Machine-learning estimates, not calculations

formula  theory  remark  work of separation [J/m²]
Pm-3m LuMg(100) on Pnma Ir3Si4(100)  ML-predicted r2SCAN+rVV10  -  4.18
face-centered cubic Ag(110) deposited on tetragonal BaTe2(100)  ML-predicted r2SCAN+rVV10  this method failed a lab check: work of separation  0.96
R-3m Sr3V2O8(0001) on I-42d CuInS2(103)  ML-predicted r2SCAN+rVV10  -  0.73
tetragonal Ir3Si(001) deposited on monoclinic ZrSe3(001)  ML-predicted r2SCAN+rVV10  this method failed a lab check: work of separation  1.66
F-43m LiAlSi(110) on I-42d SiO2(100)  ML-predicted r2SCAN+rVV10  -  1.89
Fm-3m NiSi2(111) on Cmmm Nb5B6(010)  ML-predicted r2SCAN+rVV10  -  4.14
orthorhombic Ti6Ge5(110) deposited on CsCl-type ThTe(110)  ML-predicted r2SCAN+rVV10  -  1.99
Mg(0001) on a valentinite-structured Sb2O3(100) substrate  ML-predicted r2SCAN+rVV10  this method failed a lab check: a work of adhesion's change between two substrates  0.34